RhCa$_{5}$C$_{3}$SN$_{5}$ in C2/c by ML-r²SCAN => mean electron effective mass 0.90 electron masses
Au$_{5}$MgV (110) surface in I$\bar{4}$m2 by ML-r²SCAN => adsorption energy of HCOO by r2SCAN -2.13 eV
Ga$_{4}$Ru$_{2}$La$_{3}$ (101) surface in C2/m by ML-r²SCAN => adsorption energy of O by r2SCAN -2.03 eV
InGaAs (In content 18.75%)/GaAsP (P content 37.5%) interface, coherently strained to (110)-oriented AlP$_{0.375}$Sb$_{0.625}$ by ML-HSE06 + spin-orbit coupling (remark: this method failed a lab check) => electron barrier from the first layer into the second 0.20 eV
Ta3Fe21Ge7C2 in P63/mmc, Ge and Ta on each other's sites, charge: 0 by ML-r²SCAN => energy to exchange two nearby atoms 1.36 eV
CdTe in F$\bar{4}$3m, In substitutional on Cd by ML-r²SCAN+rVV10 with HSE06 band edges (remark: further charges may be stable) => transition level above valence band (+1/0) 1.56 eV
Y3Mg4Cu4 in Immm by ML-r²SCAN => plasma frequency 4.02 eV
SiO$_{2}$/HfO$_{2}$ (amorphous, oxide dipole layer with Ac/Pm = 50/50) by ML-r²SCAN (remark: a learned potential made the glass; this method failed a lab check; the HfO2 is largely crystalline) => threshold shift -0.585 V